Values estimated by a neural network for possibly hypothetical materials (not calculations).

MgPSe3(0001) with a SrHg(111) overlayer | ML-r2SCAN+rVV10 with HSE06 band edges (remark: this method failed a lab check) | n-type Schottky barrier: 0.88 eV
AlAs(110) with a RuO2(100) overlayer | ML-r2SCAN+rVV10 with HSE06 band edges (remark: this method failed a lab check) | n-type Schottky barrier: 1.26 eV
CuInTe2(110) with a Nb(110) overlayer, fit 3 | ML-r2SCAN+rVV10 with HSE06 band edges (remark: this method failed a lab check) | n-type Schottky barrier: 0.15 eV
Cmcm NiB(111) on Pnma BiCuS2(001), fit 2 | ML-r2SCAN+rVV10 with HSE06 band edges (remark: this method failed a lab check) | n-type Schottky barrier: 0.12 eV
I41md NbAs(001) on Fm-3m SrO(100) | ML-r2SCAN+rVV10 with HSE06 band edges (remark: this method failed a lab check) | n-type Schottky barrier: 0.70 eV
I4/mcm CuAl2(211) on Fm-3m NaH(100), fit 2 | ML-r2SCAN+rVV10 with HSE06 band edges (remark: this method failed a lab check) | n-type Schottky barrier: 1.83 eV
KDyS2(10-14) with a NbSe2(0001) overlayer | ML-r2SCAN+rVV10 with HSE06 band edges (remark: this method failed a lab check; 4f levels left out) | n-type Schottky barrier: 2.74 eV
Fm-3m Al(110) on Fd-3m CoAl2O4(100) | ML-r2SCAN+rVV10 with HSE06 band edges (remark: this method failed a lab check) | n-type Schottky barrier: 2.60 eV